Estimates, from a fitted model

Table. ML-estimated formation enthalpy per atom [eV/atom].
O6 Te1 Ti2 -2.5
LiHf (Cmcm) 0.02
Ir2 Ni1 Si2 -0.60
Co3 Si1 Zr2 -0.62
Au1 Si1 -0.05
Nb11 Sb8 -0.35
BaNa2I2O7 -1.4
rubidium tetrabromopalladate -1.4
Cd1 H2 0.17
Mn2 Ni1 -0.13
Co8 Eu1 Ge5 -0.33
Dy1 I1 Te1 -1.6
Ag1 Rb1 Se1 -0.79
F2 H8 Ni1 O4 -1.3
Fe1 Lu1 S3 -1.4
Ga1 N2 Na3 -0.33
Ba1 Cl2 H4 O4 W1 -1.7
gold triiodide (P21/c) -0.06
LaFe2 0.00
H3 Na2 Te1 Tl1 -0.30
La1.05Ti0.95O2.28N0.66 -3.2
Mn2 Ni5 Zn2 -0.23
Ti1.11Pt0.89 -0.8
EuSi13 -0.11
Cl6 Cs2 K1 La1 -2.5
NbAl1.5Cu0.5 (P63/mmc) -0.46
Ti0.03Nb0.97C0.964 -0.72
Ag3 As2 Ce1 -0.53
Ce5 Ir3 -0.72
Cl2 I1 Tl1 -0.68
Cl1 H4 Mn1 O8 Se2 (P321) -1.1
Ca2CdBrO2 -2.5